Machine-learning estimates, not calculations

Q: What does ML-HSE06 give for the $\mathrm{Zn_{Zr}}$-$\mathrm{Cl_{i}}$ complex in m-O$_2$Zr?
A: The binding energy for $\mathrm{Zn_{Zr}}^{2-}$ + $\mathrm{Cl_{i}}^{1-}$ → ($\mathrm{Zn_{Zr}}$-$\mathrm{Cl_{i}}$)$^{3-}$ (positive means attraction) is 0.38 eV.

Q: What does surrogate HSE06 give for the $\mathrm{Cd_{Cu}}$-$\mathrm{Cl_{i}}$ complex in cuprite (Cu$_2$O)?
A: The binding energy for $\mathrm{Cd_{Cu}}^{1+}$ + $\mathrm{Cl_{i}}^{1+}$ → ($\mathrm{Cd_{Cu}}$-$\mathrm{Cl_{i}}$)$^{2+}$ (positive means attraction) is -0.31 eV.

Task: estimate the ML-estimated HSE06 result for the $\mathrm{Ag_{Si}}$-$\mathrm{Na_{i}}$ complex in α-quartz O$_2$Si (space group No. 154) (remark: shallow levels aren't counted).
Answer: (1+/0) charge transition level above the VBM 0.77 eV

Task: estimate the ML-estimated r2SCAN result for $\mathrm{V_{Si}}$-mediated $\mathrm{Mo_{Si}}$ diffusion in 3C-CSi (q=-1).
Answer: migration barrier 4.04 eV

Task: estimate the ML-HSE06 result for Sn on In's site next to interstitial Mn in bixbyite In2O3 (space group Ia-3) (remark: shallow levels aren't counted).
Answer: (4+/3+) charge transition level above the VBM 0.92 eV

Task: estimate the surrogate HSE06 result for the $\mathrm{Sb_{Ge}}$-$\mathrm{C_{i}}$ complex in diamond-cubic Ge (space group No. 227).
Answer: binding energy for $\mathrm{Sb_{Ge}}^{1+}$ + $\mathrm{C_{i}}^{0}$ → ($\mathrm{Sb_{Ge}}$-$\mathrm{C_{i}}$)$^{1+}$ (positive means attraction) 0.24 eV

Task: estimate the ML-predicted HSE06 result for Ga on Zn's site next to interstitial Cl in wurtzite ZnO (space group P63mc).
Answer: binding energy for neutral defects (positive means attraction) -0.65 eV

Q: What does ML-predicted HSE06 give for the $\mathrm{Bi_{Si}}$-$\mathrm{Cu_{Si}}$ complex in diamond cubic Si?
A: The binding energy for E$_F$ at the CBM (positive means attraction) is 1.31 eV.

Q: What does surrogate HSE06 give for the $\mathrm{Te_{As}}$-$\mathrm{Ti_{In}}$ complex in CuAu-I ordered As$_2$GaIn (ordered arrangement of the alloy atoms)?
A: The binding energy for neutral defects (positive means attraction) is -0.37 eV.

Q: What does surrogate HSE06 give for the $\mathrm{Na_{Ga}}$-$\mathrm{V_{Ga}}$ complex in hexagonal GaN?
A: The binding energy for $\mathrm{Na_{Ga}}^{2-}$ + $\mathrm{V_{Ga}}^{0}$ → ($\mathrm{Na_{Ga}}$-$\mathrm{V_{Ga}}$)$^{2-}$ (positive means attraction) is 0.69 eV.

Task: estimate the ML-HSE06 result for N on C's site next to interstitial Ni in C (space group Fd-3m).
Answer: binding energy for $\mathrm{N_{C}}^{1-}$ + $\mathrm{Ni_{i}}^{0}$ → ($\mathrm{N_{C}}$-$\mathrm{Ni_{i}}$)$^{1-}$ (positive means attraction) 2.32 eV

Q: What does ML-predicted r2SCAN give for diffusion of interstitial Si in monoclinic HfO$_2$ (q=0)?
A: The migration barrier is 2.23 eV.

Q: What does ML-HSE06 give for Ca on Si's site next to Sb on Zr's site in ZrSiO4 (space group I41/amd) (remark: shallow levels aren't counted)?
A: The (2+/1+) charge transition level above the VBM is 0.54 eV.

Task: estimate the estimated HSE06 result for the $\mathrm{Hf_{W}}$-$\mathrm{Si_{S}}$ complex in 2H-S$_2$W (remark: shallow levels aren't counted).
Answer: acceptor ionization energy (0/1-) 0.4 eV

Task: estimate the surrogate HSE06 result for Hf on Ga's site next to Si on Ga's site in zinc-blende GaP (space group F-43m) (remark: shallow levels aren't counted).
Answer: (2+/1+) charge transition level above the VBM 2.15 eV

Task: estimate the surrogate r2SCAN result for diffusion of interstitial As in anatase O$_2$Ti (q=-1).
Answer: migration barrier 1.25 eV

Task: estimate the ML-r2SCAN result for diffusion of interstitial Sn in garnet Al$_5$O$_{12}$Y$_3$ (q=0).
Answer: migration barrier 0.7 eV

Q: What does surrogate HSE06 give for N on O's site next to Ta on Ga's site in beta-Ga2O3 (space group C2/m) (remark: shallow levels aren't counted)?
A: The (3+/2+) charge transition level above the VBM is 0.97 eV.

Q: What does ML-estimated HSE06 give for the $\mathrm{Ga_{B}}$-$\mathrm{Si_{B}}$ complex in h-BN (space group No. 194) (remark: shallow levels aren't counted)?
A: The donor ionization energy (1+/0) is 2.17 eV.

Q: What does ML-HSE06 give for the $\mathrm{La_{Hf}}$-$\mathrm{Sn_{Si}}$ complex in HfO$_4$Si (space group No. 141)?
A: The binding energy for $\mathrm{La_{Hf}}^{1-}$ + $\mathrm{Sn_{Si}}^{2-}$ → ($\mathrm{La_{Hf}}$-$\mathrm{Sn_{Si}}$)$^{3-}$ (positive means attraction) is -0.36 eV.

Task: estimate the estimated r2SCAN result for $\mathrm{V_{Ta}}$-mediated $\mathrm{Cd_{Ta}}$ diffusion in bcc Ta.
Answer: migration barrier 1.02 eV

Q: What does ML-estimated HSE06 give for the $\mathrm{C_{Al}}$-$\mathrm{Hf_{Al}}$ complex in wurtzite AlN (remark: shallow levels aren't counted)?
A: The donor ionization energy (1+/0) is 2.3 eV.

Q: What does ML-predicted r2SCAN give for $\mathrm{V_{Ni}}$-mediated $\mathrm{As_{Ni}}$ diffusion in fcc Ni?
A: The migration barrier is 1.23 eV.

Task: estimate the ML-HSE06 result for C on Si's site next to Fe on Si's site in zinc-blende SiGe (space group F-43m) (an ordered alloy).
Answer: binding energy for $\mathrm{C_{Si}}^{0}$ + $\mathrm{Fe_{Si}}^{1+}$ → ($\mathrm{C_{Si}}$-$\mathrm{Fe_{Si}}$)$^{1+}$ (positive means attraction) 0.08 eV

Q: What does ML-predicted r2SCAN give for $\mathrm{V_{N}}$-mediated $\mathrm{Hf_{N}}$ diffusion in WC-type NTa?
A: The migration barrier is 4.79 eV.

Task: estimate the surrogate HSE06 result for the $\mathrm{Ca_{Al}}$-$\mathrm{P_{Al}}$ complex in corundum (Al$_2$O$_3$) (remark: shallow levels aren't counted).
Answer: (2+/1+) charge transition level above the VBM 0.37 eV

Task: estimate the ML-predicted HSE06 result for Cd on In's site next to Sc on In's site in zinc-blende InP (space group F-43m).
Answer: binding energy for $\mathrm{Cd_{In}}^{1-}$ + $\mathrm{Sc_{In}}^{0}$ → ($\mathrm{Cd_{In}}$-$\mathrm{Sc_{In}}$)$^{1-}$ (positive means attraction) 0.01 eV

Q: What does surrogate HSE06 give for the $\mathrm{Fe_{Mg}}$-$\mathrm{Li_{Mg}}$ complex in MgO (space group No. 225)?
A: The binding energy for $\mathrm{Fe_{Mg}}^{0}$ + $\mathrm{Li_{Mg}}^{1-}$ → ($\mathrm{Fe_{Mg}}$-$\mathrm{Li_{Mg}}$)$^{1-}$ (positive means attraction) is 0.11 eV.

Task: estimate the ML-predicted HSE06 result for the $\mathrm{Sc_{Y}}$-$\mathrm{Sn_{Y}}$ complex in cubic O$_3$Y$_2$ (remark: shallow levels aren't counted).
Answer: (1-/2-) charge transition level above the VBM 5.39 eV

Task: estimate the ML-HSE06 result for the $\mathrm{Li_{Zn}}$-$\mathrm{Be_{i}}$ complex in cubic SZn (remark: shallow levels aren't counted).
Answer: (1+/1-) charge transition level above the VBM 3.1 eV

Task: estimate the ML-estimated HSE06 result for C on O's site next to interstitial Li in hexagonal La2O3 (space group P-3m1).
Answer: binding energy for $\mathrm{C_{O}}^{2-}$ + $\mathrm{Li_{i}}^{1+}$ → ($\mathrm{C_{O}}$-$\mathrm{Li_{i}}$)$^{1-}$ (positive means attraction) 0.66 eV

Task: estimate the ML-predicted HSE06 result for Hf migration by the interstitial mechanism in YF3 (space group Pnma) (orthorhombic, charge 0).
Answer: migration barrier 1.21 eV